Estimated by a model fitted to DFT

P21/m Ir4Si5(10-1) on P-3m1 MgI2(0001) was studied in ML-r2SCAN+rVV10 (remark: this method failed a lab check: work of separation), where its ideal work of separation (W_sep) equals 0.3 J m-2.
Within ML-r2SCAN+rVV10, Mg(10-10)/Zn(0001) is found to have an ideal work of separation (W_sep) of 1.3 J m-2.